Predictions of a model fitted to DFT for materials that may not exist (not calculations):

Formula  Space group  Theory  Remark  Estimated band gap E_g [eV]
Mg2Ru3Sn  R-3m  ML-r2SCAN  -  0.00
AlSiP3  Pnma  ML-r2SCAN  -  0.43
SrCuTa2O7  P21/c  ML-r2SCAN  -  1.42
Ca2HgAs2  Cmc2_1  ML-r²SCAN+rVV10  -  0.68
Ca2MgZn4Si3  P-4m2  ML-r2SCAN  -  0.00
Y8Si3PTe3  R-3m  ML-r²SCAN+rVV10  -  0.00
In3SrO  Imm2  ML-r²SCAN+rVV10  -  0.00
Ir15Pb2  R-3  ML-r2SCAN  -  0.00
Ni2O(SO4)  I4_1/amd  ML-r2SCAN  -  1.72
AgVSnSe4  Imma  ML-r2SCAN  -  0.00
Ho6PuO12  R-3  ML-PBEsol  4f levels left out  0.50
MnAuBi4  P2_1/c  ML-r2SCAN  -  0.00
Ra3V2O7  I4/mmm  ML-r²SCAN+rVV10  -  0.07
Sc2Ir5B4  Fmmm  ML-r2SCAN  -  0.00
Cs2SF6  P6_3mc  ML-r2SCAN  -  4.80
Sr3Gd2ZrP6  C2/m  ML-r²SCAN+rVV10  -  0.00